Q: What does ML-r2SCAN+rVV10 give for Fm-3m PbSe(110)/Pbca ZnAs(010) (remark: this method failed a lab check)?
A: The interfacial work of separation is 0.66 J m⁻².

Task: estimate the ML-r2SCAN+rVV10 result for Fm-3m Ag(100) on R-3c NdAlO3(01-12), fit 2 (remark: this method failed a lab check).
Answer: interfacial work of separation 0.99 J m⁻²

Task: estimate the ML-r2SCAN+rVV10 result for Fm-3m Ac(111)/P21/m PbTi3O7(100) (remark: this method failed a lab check).
Answer: interfacial work of separation 2.32 J m⁻²

Q: What does ML-r2SCAN+rVV10 give for Fm-3m RbF(100)/Pcca BiGaO3(001) (remark: this method failed a lab check)?
A: The interfacial work of separation is 0.44 J m⁻².

Task: estimate the ML-r2SCAN+rVV10 result for P4/mmm FeNi(101)/P-3m1 Sc2C(0001) (remark: this method failed a lab check).
Answer: interfacial work of separation 3.57 J m⁻²

Task: estimate the ML-r2SCAN+rVV10 result for Fm-3m NaI(100)/Pm-3m CsPbF3(100) (remark: this method failed a lab check).
Answer: interfacial work of separation 0.38 J m⁻²

Task: estimate the ML-r2SCAN+rVV10 result for Pnma SrH2(001)/I-42d SiO2(101), fit 3 (remark: this method failed a lab check).
Answer: interfacial work of separation 2.26 J m⁻²

Task: estimate the ML-r2SCAN+rVV10 result for I4/mcm Ta2B(211)/Cmc21 SrBi2Ta2O9(100) (remark: this method failed a lab check).
Answer: interfacial work of separation 3.44 J m⁻²

Task: estimate the ML-r2SCAN+rVV10 result for Pnma P2O5(100)/F-43m LuNiSb(110) (remark: this method failed a lab check).
Answer: interfacial work of separation 0.48 J m⁻²

Q: What does ML-r2SCAN+rVV10 give for P42/m PdS(101)/R-3m SnSb2Te4(0001) (remark: this method failed a lab check)?
A: The interfacial work of separation is 0.63 J m⁻².

Q: What does ML-r2SCAN+rVV10 give for Pmc21 InGaN2(100) [wurtzite (11-20)]/P6/mmm TaB2(10-11) (remark: this method failed a lab check)?
A: The interfacial work of separation is 2.33 J m⁻².

Q: What does ML-r2SCAN+rVV10 give for I-42d AgGaTe2(110)/Fm-3m Cu(100) (remark: this method failed a lab check)?
A: The interfacial work of separation is 1.56 J m⁻².

Q: What does ML-r2SCAN+rVV10 give for Fd-3m ScNi2(100)/P41212 TeO2(101) (remark: this method failed a lab check)?
A: The interfacial work of separation is 4.18 J m⁻².

Task: estimate the ML-r2SCAN+rVV10 result for R-3m RbHoSe2(0001)/I-42d CuAlS2(101) (remark: this method failed a lab check).
Answer: interfacial work of separation 0.22 J m⁻²

Q: What does ML-r2SCAN+rVV10 give for Fm-3m PtIn2(111)/P6222 NbSi2(10-10) (remark: this method failed a lab check)?
A: The interfacial work of separation is 2.21 J m⁻².

Task: estimate the ML-r2SCAN+rVV10 result for P4/nmm PrOI(001) on P63/mcm Hf5Si3(10-10) (remark: this method failed a lab check).
Answer: interfacial work of separation 0.80 J m⁻²

Task: estimate the ML-r2SCAN+rVV10 result for F-43m GaAs(111)A on P-1 Te3SeO8(001) (remark: this method failed a lab check).
Answer: interfacial work of separation 0.47 J m⁻²

Task: estimate the ML-r2SCAN+rVV10 result for P4/nmm ZrSiS(001)/Pnma GeSe(100) (remark: this method failed a lab check).
Answer: interfacial work of separation 0.36 J m⁻²

Q: What does ML-r2SCAN+rVV10 give for P4/mbm Nb3Si2(100)/F-43m GaP(110), fit 2 (remark: this method failed a lab check)?
A: The interfacial work of separation is 2.47 J m⁻².

Q: What does ML-r2SCAN+rVV10 give for Pm-3m ScAl3(111)/Pnma Sb2S3(100) (remark: this method failed a lab check)?
A: The interfacial work of separation is 1.02 J m⁻².

Q: What does ML-r2SCAN+rVV10 give for P21/c Sr2B2O5(101)/Pnma SrHfO3(010) (remark: this method failed a lab check)?
A: The interfacial work of separation is 1.50 J m⁻².

Q: What does ML-r2SCAN+rVV10 give for R32 Ni3Se2(11-20)/Fm-3m BaTe(100) (remark: this method failed a lab check)?
A: The interfacial work of separation is 0.92 J m⁻².

Task: estimate the ML-r2SCAN+rVV10 result for P-421m AgYTe2(100)/P-4m2 Ga2AsP(100) [zincblende (110)] (remark: this method failed a lab check).
Answer: interfacial work of separation 0.58 J m⁻²

Q: What does ML-r2SCAN+rVV10 give for P63/mmc TlInS2(0001)/R3m MoS2(0001) (remark: this method failed a lab check)?
A: The interfacial work of separation is 0.19 J m⁻².

Q: What does ML-r2SCAN+rVV10 give for C2/c ZnSiO3(100)/P21/c SrBiO3(010) (remark: this method failed a lab check)?
A: The interfacial work of separation is 1.51 J m⁻².

Q: What does ML-r2SCAN+rVV10 give for C2/m Hf2Te(001)/Fm-3m Co2MnSi(110) (remark: this method failed a lab check)?
A: The interfacial work of separation is 2.07 J m⁻².

Q: What does ML-r2SCAN+rVV10 give for P-4m2 HgCdTe2(112) [zincblende (110)] on P4/mmm TiAlN2(001) [rock salt (100)], fit 3 (remark: this method failed a lab check)?
A: The interfacial work of separation is 1.14 J m⁻².

Task: estimate the ML-r2SCAN+rVV10 result for Pnma NiSi(011)/P212121 KAs(010) (remark: this method failed a lab check).
Answer: interfacial work of separation 0.90 J m⁻²

Task: estimate the ML-r2SCAN+rVV10 result for P63/mmc Mg(0001) on P6/mmm TaB2(0001), fit 2 (remark: this method failed a lab check).
Answer: interfacial work of separation 3.29 J m⁻²

Task: estimate the ML-r2SCAN+rVV10 result for P41212 Ti5Si4(001)/I4/mmm Ca2PbO4(001) (remark: this method failed a lab check).
Answer: interfacial work of separation 4.11 J m⁻²

Q: What does ML-r2SCAN+rVV10 give for P-3m1 CaMg2Bi2(0001)/Pnma Sr2Si(100) (remark: this method failed a lab check)?
A: The interfacial work of separation is 1.13 J m⁻².

Q: What does ML-r2SCAN+rVV10 give for P4/nmm CuMnAs(001)/I-42d CuInS2(101) (remark: this method failed a lab check)?
A: The interfacial work of separation is 1.79 J m⁻².